Properties predicted by machine learning for real and hypothetical materials:

crystal & space group & case & functional & surface energy [J/m²] \\
\hline
CuGaP & F-43m & (110) surface & ML-r²SCAN+rVV10 & 0.59 \\
(041) orthorhombic LuAlB$_4$ surface & No. 65 & - & ML-r2SCAN meta-GGA & 2.17 \\
(203) orthorhombic VRuAs surface & No. 62 & - & ML-r2SCAN meta-GGA & 1.69 \\
Sc6ZnPd2 & P-62m & (10-10) surface & ML-r2SCAN meta-GGA & 1.24 \\
Ba2AgAu & Amm2 & (100) surface & ML-r2SCAN meta-GGA & 0.45 \\
(100) cubic Y$_3$Te$_4$ surface & No. 220 & - & ML-r2SCAN meta-GGA & 0.45 \\
La3Pt2Zn3 & Cmcm & (001) surface & ML-r2SCAN meta-GGA & 0.93 \\
(100) cubic ordered Ge$_{0.875}$Si$_{0.125}$F$_4$ surface & No. 217 & - & ML-r2SCAN meta-GGA & 0.08 \\